formula	symmetry	case	theory	remark	result
Sr2AgF6	P-1	-	ML-r2SCAN meta-GGA	-	estimated band gap Eg 1.10 eV
PaBe13Sn6Au5	R3	-	ML-r2SCAN meta-GGA	-	estimated band gap Eg 0.00 eV
amorphous As6Te79S8Se7	-	-	ML-r²SCAN+rVV10	a learned potential made the glass	dens. 5.42 g/cm3
P63/mmc NbSe2(0001) on I-43d Bi4Ge3O12(110)	-	-	ML-r²SCAN+rVV10 with HSE06 band edges	this method failed a lab check	Schottky barrier to the conduction band 2.62 eV
Rh5Pd	Cmmm	-	ML-r2SCAN meta-GGA	-	free-carrier plasma frequency 7.16 eV
Ge/SiGe (Ge fraction 0.21875) heterojunction, strained to Ge (001)	-	-	ML-HSE06 with spin–orbit coupling	this method failed a lab check	barrier height for holes going from Ge to Si0.78125Ge0.21875 0.42 eV
ZnPdScF7	P21/c	-	ML-HSE06 hybrid DFT	-	estimated band gap Eg 4.00 eV
GaAlAs2	R-3	As on Ga's site	ML-HSE06 hybrid DFT	further charges may be stable	E(1+/0) - E_VBM 0.85 eV
glassy (B2O3)0.308(Al2O3)0.299(SiO2)0.291(La2O3)0.103	-	-	ML-r2SCAN meta-GGA	a learned potential made the glass	low-frequency dielectric constant 7.46
As4S3	R3	(01-12) facet, from the bulk band edges	ML-r2SCAN meta-GGA	-	E_vac − E_VBM 5.88 eV
YF3	C2/m	-	ML-r²SCAN and r²SCAN+rVV10	-	electronic contribution to the dielectric constant 2.42
glassy (SnO2)0.447(Ga2O3)0.176(ZnO)0.2(ZrO2)0.176	-	-	ML-r²SCAN+rVV10	a learned potential made the glass	dens. 5.94 g/cm3
RhZnIn2	P4/mmm	(111) facet	ML-r2SCAN meta-GGA	-	γ_surf 0.61 J m-2
Si0.53125Ge0.46875/In0.4375Ga0.5625P on Si(110)	-	-	ML-HSE06 with spin–orbit coupling	this method failed a lab check	barrier height for holes going from Si0.53125Ge0.46875 to In0.4375Ga0.5625P 0.45 eV
Zr3NiCo2O3	P-62m	-	ML-r2SCAN meta-GGA	-	estimated band gap Eg 0.00 eV
Yb3Si5 on 3C-SiC(001)	-	-	ML-r²SCAN with HSE06 band edges	this method failed a lab check	Schottky barrier to the conduction band 0.23 eV